Surrogate-model predictions

fcc Pt(111)/cubic Laves phase YNi₂(111) interface | estimated r²SCAN+rVV10 | work of separation 4.66 J/m²
cubic TaN(100)/cubic CsPbCl₃(100) interface | estimated r²SCAN+rVV10 (remark: this method failed a lab check: work of separation) | work of separation 0.79 J/m²
wurtzite-derived Zn₂PN₃(100)/hexagonal Na₃Sb(101̄0) interface | estimated r²SCAN+rVV10 | work of separation 0.74 J/m²
trirutile Bi₂MgO₆(100)/orthorhombic Cs₂P₃(001) interface | estimated r²SCAN+rVV10 | work of separation 0.85 J/m²
Fd-3m C(100) on P4/nmm BiOF(001) | estimated r²SCAN+rVV10 | work of separation 0.53 J/m²
hexagonal ZrB₂(0001)/cubic Cu₃Au(111) interface | estimated r²SCAN+rVV10 | work of separation 3.94 J/m²
Li(110) bonded to C54-structured TiSi₂(001) | estimated r²SCAN+rVV10 (remark: this method has passed no lab check, and failed one on pairs that react) | work of separation 1.73 J/m²
Mo(110) bonded to B-terminated MoB₂(0001) | estimated r²SCAN+rVV10 (remark: this method has passed no lab check, and failed one on pairs that react) | work of separation 4.8 J/m²
cubic Fe(111)/rock-salt LiF(100) interface | estimated r²SCAN+rVV10 (remark: this method failed a lab check: work of separation) | work of separation 0.39 J/m²
cubic Ir₃Ge₇(110)/tetragonal Hf₅Te₄(100) interface | estimated r²SCAN+rVV10 | work of separation 1.32 J/m²
trigonal SrMg₂N₂(101̄1)/cubic Ge(100) interface | estimated r²SCAN+rVV10 | work of separation 0.97 J/m²
hexagonal NbAu₂(112̄0)/chalcopyrite MgGeP₂(001) interface | estimated r²SCAN+rVV10 (remark: this method failed a lab check: work of separation) | work of separation 2.61 J/m²
hexagonal MgB₂(101̄0)/β-Mg₂Si(110) interface | estimated r²SCAN+rVV10 (remark: this method failed a lab check: work of separation) | work of separation 2.66 J/m²
hexagonal Ru(101̄0)/B2 TiTc(100) interface | estimated r²SCAN+rVV10 | work of separation 5.51 J/m²
Pt(001) bonded to ε-TaN-structured TaN(112̄0) | estimated r²SCAN+rVV10 (remark: this method has passed no lab check, and failed one on pairs that react) | work of separation 2.48 J/m²
tetragonal TiGa₃(101)/orthorhombic Mo₂C(101) interface | estimated r²SCAN+rVV10 | work of separation 3.95 J/m²
cubic CoSi₂(110)/tetragonal Ni₃P(100) interface | estimated r²SCAN+rVV10 | work of separation 3.39 J/m²
P6/mmm YSi2(11-20) on Fm-3m Ir(100) | estimated r²SCAN+rVV10 | work of separation 4.65 J/m²
hexagonal Mg(101̄0)/cubic MgAu(100) interface | estimated r²SCAN+rVV10 | work of separation 2.24 J/m²
P4/mmm NbIr(101) on I41/amd BaCu2O2(001) | estimated r²SCAN+rVV10 (remark: this method failed a lab check: work of separation) | work of separation 2.32 J/m²
rhombohedral MoB₂(011̄2)/TaN(101̄0) [P6̄m2] interface | estimated r²SCAN+rVV10 | work of separation 2.57 J/m²
tetragonal NbPd₃(101)/cubic BaF₂(111) interface | estimated r²SCAN+rVV10 (remark: this method failed a lab check: work of separation) | work of separation 1.11 J/m²
tetragonal Mn₂Au(110)/tetragonal NbPd₃(112) interface | estimated r²SCAN+rVV10 | work of separation 3.41 J/m²
rhombohedral Bi(0001)/cubic GaAs(111)B interface | estimated r²SCAN+rVV10 (remark: this method failed a lab check: work of separation) | work of separation 0.58 J/m²
P-3m1 Ba3MgNb2O9(0001) on C2/m NiPS3(001) | estimated r²SCAN+rVV10 | work of separation 0.57 J/m²
Pm-3m CsHgF3(100) on P63mc BeO(11-20) | estimated r²SCAN+rVV10 | work of separation 1.49 J/m²
orthorhombic PtSi(100)/orthorhombic Nb₂C(100) interface | estimated r²SCAN+rVV10 | work of separation 3.67 J/m²
CsCl-type NdCd(111)/cubic TbHg(111) interface | estimated r²SCAN+rVV10 | work of separation 2.89 J/m²
B2 TiRe(111)/rutile RuO₂(100) interface | estimated r²SCAN+rVV10 | work of separation 5.39 J/m²
Pa-3 PdSb2(110) on Pnnm Pd2B(010) | estimated r²SCAN+rVV10 | work of separation 2.27 J/m²
α-Pt₂Si(101)/cubic ZnSe(111)A interface | estimated r²SCAN+rVV10 (remark: this method failed a lab check: work of separation) | work of separation 1.25 J/m²
hexagonal Hf₅Si₃(101̄0)/orthorhombic SrSn(111) interface | estimated r²SCAN+rVV10 | work of separation 2.12 J/m²